Approximate values: calculated results with some random noise added.

As for MoxW1−xS2 (x = 0.5)/WSe2 bilayer, the electron barrier from the lower sheet into the upper with approximate r2SCAN+rVV10 with HSE06 band edges comes out at about -0.29 eV.
Turning to a selenium divacancy in zinc-blende ZnSe, the approximate HSE06 hybrid DFT metastable transition level below conduction band (+1/0) amounts to 0.78 eV.
For a complex of La replacing Zr and Al replacing Hf in ordered Hf0.5Zr0.5O2 (Pc, ordered alloy phase) (remark: Al_Hf–La_Zr(0) can rearrange into a lower defect; the host may rearrange around Al_Hf–La_Zr(0); Al_Hf–La_Zr can rearrange into a lower defect), the binding energy (positive if they attract) (between neutral defects) at the approximate HSE06 hybrid DFT level of theory is about 1.2 eV.
Next is PtS2/BiBrTe bilayer (remark: this method failed a lab check: barrier for holes), where approximate r2SCAN+rVV10 with HSE06 band edges puts the hole barrier from the lower sheet into the upper at 0.35 eV.
Checked the approximate HSE06 hybrid DFT energy relative to the main interface site (in place of Ge, in the interior of Ge) for the Ge/Si0.25Ge0.75(001) heterojunction with an interfacial Ge or Si atom replaced by Al (incorporated dose: 1.59x10^14 at/cm2) (remark: the alloy is an ordered stand-in) and got about -0.01 eV.
As for Sn migration by the vacancy mechanism in Pt (Fm-3m, fcc, on Pt's site, paired with a vacancy of Pt), the solute-vacancy binding energy (positive if they attract) with approximate r2SCAN meta-GGA comes out at 0.1 eV.
For reference, the approximate HSE06+SOC segregation energy from the bulk for As for Si in plane 4 (site 6, with 4 Si as neighbours) at a contact of amorphous Ti0.50Si0.50 on Si, wide sample 6 is -0.2 eV.
The approximate HSE06 hybrid DFT value of the metastable transition level below conduction band (-1/-2) for a complex of a H interstitial defect and F replacing O in Si2N2O (Cmc2_1) is 2.21 eV.
The value we adopt for the approximate dielectric-dependent hybrid+SOC hole barrier from the first layer into the second of the AgNbO3/KTaxNb1−xO3 (x = 0.75) heterojunction, strained to KTaO3 (001) is about 0.69 eV.
The approximate HSE06 hybrid DFT result for the transition level above valence band (+3/+1) of As vacancy in zinc-blende GaAs (F-43m) (remark: v_As can rearrange into a lower defect) is 0.07 eV.
With approximate r2SCAN meta-GGA, the binding energy (positive if they attract) (Mg_Ti(-2) + N_O(+2) → Mg_Ti–N_O(0)) for Mg on Ti's site next to N on O's site in anatase TiO2 (I41/amd) is about 0.43 eV.
Our approximate HSE06+SOC estimate of the hole barrier from the first layer into the second for the ZnSe/ZnSe1−xTex (x = 0.1875) heterojunction, strained to GaAs (001) is -0.3 eV.
The valence offset (film less substrate) obtained with approximate r2SCAN+rVV10 with HSE06 band edges for Pnma SrCaSn(001) on R-3m KLaS2(10-11) is about 3.10 eV.
Property: unrelaxed work of separation; system: monolayer BiOBr/Co(0001); approximate r2SCAN+rVV10 value: 0.68 J/m².
